Estimates for ideal, clean interfaces

Ti3AlC (100) (Pm-3m) on CdTe (100) (F-43m) / ML-r2SCAN+rVV10 (remark: this method failed a lab check: work of separation) / separation work: 1.9 J/m2
Mo3Ge (100) (Pm-3n) on CuBS2 (101) (I-42d) / ML-r2SCAN+rVV10 (remark: this method failed a lab check: work of separation) / separation work: 2.4 J/m2
AuSn4 (010) (Ccce) on ZrH2 (112) (I4/mmm) / ML-r2SCAN+rVV10 / separation work: 1.7 J/m2
Ru (0001) (P6_3/mmc) on V3B4 (001) (Immm) / ML-r2SCAN+rVV10 / separation work: 5.3 J/m2
KBr (100) (Fm-3m) on Nd2O2S (0001) (P-3m1) / ML-r2SCAN+rVV10 / separation work: 0.3 J/m2
SrPd2 (111) (Fd-3m) on Ru (10-11) (P6_3/mmc) / ML-r2SCAN+rVV10 / separation work: 2.8 J/m2
CaHI (001) (P4/nmm) on TlBr (110) (Pm-3m) / ML-r2SCAN+rVV10 / separation work: 0.2 J/m2
PtCoO2 (0001) (R-3m) on SrCO3 (100) (Pnma) / ML-r2SCAN+rVV10 (remark: this method failed a lab check: work of separation) / separation work: 1.7 J/m2
CrI3 (0001) (R-3) on GaS (0001) (P6_3/mmc) / ML-r2SCAN+rVV10 / separation work: 0.2 J/m2
Li2S (110) (Fm-3m) on BeS (110) (F-43m) / ML-r2SCAN+rVV10 / separation work: 0.3 J/m2
Sr (10-11) (P6_3/mmc) on MoC (10-10) (P-6m2) / ML-r2SCAN+rVV10 / separation work: 2.6 J/m2
Cd (10-11) (P6_3/mmc) on TaO2 (100) (P4_2/mnm) / ML-r2SCAN+rVV10 / separation work: 0.6 J/m2
P4/mmm MnPt(101) on P21/m Ir4Si5(001) / ML-r2SCAN+rVV10 / separation work: 3 J/m2
Ru7B3 (10-10) (P6_3mc) on AlF3 (01-12) (R-3c) / ML-r2SCAN+rVV10 (remark: this method failed a lab check: work of separation) / separation work: 0.6 J/m2
Cmcm NbB(010) on P63/mmc Pm(0001) / ML-r2SCAN+rVV10 / separation work: 3.2 J/m2
Zr5Al3C (0001) (P6_3/mcm) on MnPd (110) (P4/mmm) / ML-r2SCAN+rVV10 / separation work: 3.4 J/m2
Ti3SiC2 (0001) (P6_3/mmc) on CdS (10-10) (P6_3mc) / ML-r2SCAN+rVV10 (remark: this method failed a lab check: work of separation) / separation work: 2.6 J/m2
CuInS2 (101) (I-42d) on Na2Te (111) (Fm-3m) / ML-r2SCAN+rVV10 / separation work: 0.4 J/m2
F-43m SiC(111)A on P63mc GaN(0001)A / ML-r2SCAN+rVV10 / separation work: 4.2 J/m2
TbHg (111) (Pm-3m) on TiAl (001) (P4/mmm) / ML-r2SCAN+rVV10 / separation work: 3 J/m2
TaIr3 (110) (Pm-3m) on LaSeF (10-10) (P6_3/mmc) / ML-r2SCAN+rVV10 (remark: this method failed a lab check: work of separation) / separation work: 1.1 J/m2
MoSi2 (001) (I4/mmm) on BeF2 (10-11) (P3_121) / ML-r2SCAN+rVV10 (remark: this method failed a lab check: work of separation) / separation work: 1 J/m2
Mo3Ga (100) (Pm-3n) on Hf (10-10) (P6_3/mmc) / ML-r2SCAN+rVV10 / separation work: 5 J/m2
NiTe2 (0001) (P-3m1) on CuInS2 (110) (I-42d) / ML-r2SCAN+rVV10 (remark: this method failed a lab check: work of separation) / separation work: 0.4 J/m2